Estimated by a model fitted to DFT

Calculations on a Ni (001) coating on LaB6 (111) with ML-estimated r²SCAN+rVV10 (remark: this method has passed no lab check, and failed one on pairs that react) yield a work of separation of 3.12 J/m².
With ML-estimated r²SCAN+rVV10, we obtain for the Nb3B2 (110) (P4/mbm)/BAsO4 (100) (I-4) interface (remark: this method failed a lab check: work of separation) a work of separation of 4.12 J/m².
Calculations on the Ti3AlN (110) (Pm-3m)/Hf2S (10-10) (P63/mmc) interface with ML-estimated r²SCAN+rVV10 yield a work of separation of 3 J/m².
With ML-estimated r²SCAN+rVV10, we obtain for the LaH2 (111) (Fm-3m)/CsAgO (100) (I4/m) interface (remark: this method failed a lab check: work of separation) a work of separation of 0.71 J/m².
With ML-estimated r²SCAN+rVV10, we obtain for the Cd (0001) (P63/mmc)/PdTe2 (0001) (P-3m1) interface a work of separation of 0.79 J/m².
With ML-estimated r²SCAN+rVV10, we obtain for the ZrGe2 (010) (Cmcm)/Cu2ZnSnS4 (001) (I-4) interface (remark: this method failed a lab check: work of separation) a work of separation of 2.14 J/m².
Calculations on the SrGa4 (112) (I4/mmm)/Cr (110) (Im-3m) interface with ML-estimated r²SCAN+rVV10 yield a work of separation of 2.5 J/m².
Calculations on the YB2 (11-20) (P6/mmm)/Co (100) (Fm-3m) interface with ML-estimated r²SCAN+rVV10 yield a work of separation of 3.11 J/m².
Calculations on the RhSi (110) (P213)/ScGe2 (010) (Cmcm) interface with ML-estimated r²SCAN+rVV10 yield a work of separation of 2.51 J/m².
Calculations on the BaAg5 (0001) (P6/mmm)/TiGe2 (010) (Fddd) interface with ML-estimated r²SCAN+rVV10 yield a work of separation of 1.76 J/m².
Calculations on P4/mmm PdHg(101) on I41/amd ScPO4(110) with ML-estimated r²SCAN+rVV10 (remark: this method failed a lab check: work of separation) yield a work of separation of 0.43 J/m².
Calculations on the PdCoO2 (0001) (R-3m)/V3B2 (110) (P4/mbm) interface with ML-estimated r²SCAN+rVV10 yield a work of separation of 6.01 J/m².